Surrogate-model predictions

Compound	Theory	Remark	Ideal work of separation [J m⁻²]
Fdd2 Sr₃As₄ (110) on F-43m ZnS (100)	ML-r2SCAN+rVV10	-	0.76
Pnma Ni₂Ge (101) on P4₂/mnm SnO₂ (110)	ML-r2SCAN+rVV10	this method failed a lab check: work of separation	1.53